formula; space group; functional; predicted bandgap [eV]
InAg15Pd2Pt2; P4/mmm; ML-r²SCAN; 0.00
Ti₄OSbTe₂; P2/m; ML-r²SCAN; 0.00
K₃NbBr₆; R-3c; ML-r2SCAN+U+rVV10; 1.16
ZrAlB₄; P6/mmm; ML-r²SCAN; 0.00
ordered PbZr₀.₆Ti₀.₄O₃; Cm; ML-r2SCANh; 3.76
TaMoBe₄; P-3m1; ML-r²SCAN; 0.00
TiMnMoP3O13; Cc; ML-r2SCAN+U; 0.81
Hg₃As₄O₁₂I₂; P-1; ML-r2SCAN+rVV10; 1.38